The following values are all machine-learning estimates of the named functional's results, rather than calculations or measurements. Some random noise has been added.

When a complex of one vacancy and two Te and one N on adjoining lattice sites in α-germanium is treated with surrogate DFT-HSE06, the total binding energy (neutral cluster relative to all its separate neutral parts, positive if bound) is 6.5 eV.
The short answer is that the surrogate DFT-r2SCAN best-site segregation energy (interface minus semiconductor interior) for a single Sb atom replacing Ge at the interface that Ge(110) forms with Lu3Si5 (remark: an idealized interface) is about -1.0 eV.
System: Ta incorporated on the Sn sublattice next to Sb incorporated on the Sn sublattice in tetragonal tin monoxide; functional: surrogate DFT-HSE06; pairing energy (energy released on pairing) for neutral pair from neutral constituents: 0.5 eV.
The predicted segregation energy (energy change on moving the dopant from inside the semiconductor to its most stable interface site) for B on a host lattice site at the Lu (hcp)/Si(111) interface (remark: an idealized interface), using surrogate DFT-r2SCAN, is -1.1 eV.
Next is a film of Rh(111) on MnP-type PtSi(011) with F impurities at 3.9e14 cm⁻² at the interface (remark: this method has passed no lab check, and failed one on pairs that react), where surrogate r²SCAN+rVV10 puts the separation energy per unit area (after relaxation, impurity kept on the side that minimizes the energy) at about 1.4 J/m2.
The table lists the surrogate DFT-HSE06 binding energy (positive if they attract) (between neutral defects) for H on O's site next to N on O's site in ceria (CeO2) (Fm-3m) as 0.5 eV.
If you need the binding energy of the complex (neutral pair from neutral constituents, positive if bound) for Ba on Si's site next to Na on Si's site in zinc-blende SiGe (F-43m, an ordered alloy), surrogate DFT-HSE06 gives 1.4 eV.
This section concerns a complex of a lanthanum vacancy and a substitutional cobalt impurity at the aluminum site (VLa–CoAl) in rhombohedral lanthanum aluminate (R3̄c), whose binding energy Eb (energy cost of separating the pair) for neutral pair from neutral constituents in surrogate DFT-HSE06 is about 0.3 eV.
The binding energy of the complex (positive means attraction) for neutral defects for the S_i–Co_i complex in beta-Ga2O3 (C2/m, No. 12), according to surrogate DFT-HSE06, is 3.49 eV.
Using surrogate DFT-HSE06, we find that the association energy (> 0 is attractive) for neutral pair from neutral constituents for a pair made of interstitial nickel and a tin substitutional on germanium in rutile germanium(IV) oxide (P4_2/mnm, #136) is 0.6 eV.
Surrogate DFT-r2SCAN puts the dopant segregation energy (positive if the dopant prefers the semiconductor interior to every interface site) for La on Si(111) with an extra vanadium atom between lattice sites at the interface (remark: an idealized interface) at -1.07 eV.
The surrogate DFT-HSE06 functional places the E$_{bind}$ (positive = bound) for neutral defects for a defect pair of a sodium interstitial and a tantalum interstitial in silicon (Si) at 1.1 eV.
For reference, the surrogate DFT-r2SCAN interfacial segregation energy for the Ge-on-Si substitution at the interface between Nb and Si(110) (remark: an idealized interface) is -0.1 eV.
